Surrogate-model predictions

Ti_Hf–Cr_i in monoclinic hafnium oxide (space group P2_1/c) was studied in ML-HSE06 (remark: shallow levels aren't counted), where its (3+/2+) charge transition level above the VBM equals 2.08 eV.

Nb_Ga–Nb_Ga in gallium arsenide was studied in estimated HSE06 (remark: shallow levels aren't counted), where its (+/0) charge transition level above the VBM equals 0.72 eV.

Within estimated HSE06, Li_Ga–Vac_Ga in gallium phosphide (remark: shallow levels aren't counted) is found to have a (-/2-) charge transition level above the VBM of 0.95 eV.

Lu on Y's site next to Si on Y's site in cubic Y2O3 (space group Ia-3) was studied in ML-predicted HSE06 (remark: shallow levels aren't counted), where its (2-/3-) charge transition level above the VBM equals 5.54 eV.

Within ML-HSE06, P_Si–Mn_i in silicon (remark: shallow levels aren't counted) is found to have a (+/0) charge transition level above the VBM of 0.87 eV.

Ca on W's site next to Na on W's site in 2H-WSe2 (space group P63/mmc) was studied in estimated HSE06 (remark: shallow levels aren't counted), where its (-/2-) charge transition level above the VBM equals 1.03 eV.

Be_Mo–Cl_S in molybdenite (molybdenum disulfide) (space group P6_3/mmc) was studied in ML-HSE06 (remark: shallow levels aren't counted), where its acceptor ionization energy (0/-) equals 0.16 eV.

Within ML-estimated HSE06, As_Si–P_Si in beta-silicon nitride (remark: shallow levels aren't counted) is found to have a (2+/0) charge transition level above the VBM of 2.59 eV.

W_Ga–H_i in gallium antimonide was studied in ML-HSE06 (remark: shallow levels aren't counted), where its (2+/0) charge transition level above the VBM equals 0.13 eV.

O_Si–Na_i in 4H-silicon carbide (space group P6_3mc) was studied in estimated HSE06 (remark: shallow levels aren't counted), where its (+/0) charge transition level above the VBM equals 2.18 eV.

Be_i–Li_i in gallium nitride was studied in estimated HSE06 (remark: shallow levels aren't counted), where its (3+/+) charge transition level above the VBM equals 2.88 eV.

Within estimated HSE06, C_B–Mn_i in h-boron nitride (remark: shallow levels aren't counted) is found to have a (3+/2+) charge transition level above the VBM of 0.73 eV.

Within surrogate HSE06, Si on N's site next to a vacancy of Al in wurtzite AlN (space group P63mc) (remark: shallow levels aren't counted) is found to have a (3+/2+) charge transition level above the VBM of 1.29 eV.

As_B–Cl_i in zinc-blende boron arsenide was studied in estimated HSE06 (remark: shallow levels aren't counted), where its acceptor ionization energy (0/-) equals 1.54 eV.

N_O–Re_Si in α-quartz silica (space group P3_221) was studied in ML-estimated HSE06 (remark: shallow levels aren't counted), where its (2+/+) charge transition level above the VBM equals 1.69 eV.

Re on Sc's site next to interstitial Mn in cubic Sc2O3 (space group Ia-3) was studied in surrogate HSE06 (remark: shallow levels aren't counted), where its (5+/4+) charge transition level above the VBM equals 1.29 eV.

Within surrogate HSE06, Br_O–Na_Ti in rutile titanium dioxide (space group P4_2/mnm) (remark: shallow levels aren't counted) is found to have a (2+/0) charge transition level above the VBM of 0.59 eV.

La_Zr–Te_O in HZO (space group Pc) (atomically ordered alloy) was studied in surrogate HSE06 (remark: shallow levels aren't counted), where its (+/-) charge transition level above the VBM equals 2.23 eV.

Within estimated HSE06, Mo on W's site next to Sn on W's site in 2H-WS2 (space group P63/mmc) (remark: shallow levels aren't counted) is found to have an acceptor ionization energy (0/-) of 0.22 eV.

P_Ge–Li_i in germanium was studied in ML-predicted HSE06 (remark: shallow levels aren't counted), where its (2+/0) charge transition level above the VBM equals 0.55 eV.

Within ML-estimated HSE06, C_O–Vac_O in rutile germanium dioxide (remark: shallow levels aren't counted) is found to have a (6+/4+) charge transition level above the VBM of 0.67 eV.

H_i–N_i in zinc oxide was studied in surrogate HSE06 (remark: shallow levels aren't counted), where its (2+/+) charge transition level above the VBM equals 0.34 eV.

Within surrogate HSE06, C_O–W_Zr in monoclinic zirconia (remark: shallow levels aren't counted) is found to have a (8+/6+) charge transition level above the VBM of 1.77 eV.

Within ML-estimated HSE06, Ge_Zn–Sn_Zn in IGZO (space group P2/m) (atomically ordered alloy) (remark: shallow levels aren't counted) is found to have a (4+/3+) charge transition level above the VBM of 2.43 eV.

W on Al's site next to interstitial Ni in θ-Al2O3 (space group C2/m) was studied in ML-predicted HSE06 (remark: shallow levels aren't counted), where its (-/2-) charge transition level above the VBM equals 6.28 eV.

Within estimated HSE06, Cl_O–N_O in rutile tin dioxide (space group P4_2/mnm) (remark: shallow levels aren't counted) is found to have a (2+/+) charge transition level above the VBM of 0.5 eV.

Vac_Zn–Na_i in zinc telluride was studied in surrogate HSE06 (remark: shallow levels aren't counted), where its acceptor ionization energy (0/-) equals 0.1 eV.

Within surrogate HSE06, Mn_i–N_i in cadmium telluride (remark: shallow levels aren't counted) is found to have a (+/0) charge transition level above the VBM of 0.64 eV.

Ba_La–Be_La in hexagonal lanthanum oxide (space group P-3m1) was studied in ML-predicted HSE06 (remark: shallow levels aren't counted), where its (+/0) charge transition level above the VBM equals 0.87 eV.

Within ML-predicted HSE06, B_Mg–Ca_Mg in magnesium oxide (remark: shallow levels aren't counted) is found to have a (2+/+) charge transition level above the VBM of 0.16 eV.